Task: estimate the ML-r2SCAN meta-GGA result for NiRhAl [P-3m1, no. 164].
Answer: imaginary part of the dielectric constant due to interband transitions at 2 eV 20

Q: What does ML-r2SCAN meta-GGA give for Mg4NiRh5 [P4/mmm, no. 123]?
A: The imaginary part of the dielectric constant due to interband transitions at 2 eV is 15.

Q: What does ML-r2SCAN meta-GGA give for TiCu3NiRuRh [P222, no. 16]?
A: The imaginary part of the dielectric constant due to interband transitions at 2 eV is 31.

Task: estimate the ML-r2SCAN meta-GGA result for ZrFe2P2Rh7W12 [P-6, no. 174].
Answer: imaginary part of the dielectric constant due to interband transitions at 2 eV 32

Q: What does ML-r2SCAN meta-GGA give for LaMg4Zn2 [Cmmm, no. 65]?
A: The imaginary part of the dielectric constant due to interband transitions at 2 eV is 19.

Task: estimate the ML-r2SCAN meta-GGA result for Ir4TeSe2 [Cmcm, no. 63].
Answer: imaginary part of the dielectric constant due to interband transitions at 2 eV 21

Task: estimate the ML-r2SCAN meta-GGA result for Y3Co10Ge2B6 [P6_3/mmc, no. 194].
Answer: imaginary part of the dielectric constant due to interband transitions at 2 eV 18

Task: estimate the ML-r2SCAN meta-GGA result for ScNbFePdC [P4_1, no. 76].
Answer: imaginary part of the dielectric constant due to interband transitions at 2 eV 18